1. Ca3TiO5 [P4/mbm], neutral O vacancy defect, O-rich: ML-r²SCAN formation energy 5.9 eV